These calculated values have been blurred a little, so none is exact

Formula  Case  Functional  Pair binding energy (Si_C(0) + H_i(-1) → Si_C–H_i(-1)) [eV]
4H-SiC  Si on the C site next to an extra, interstitial H atom  approximate HSE06  -0.17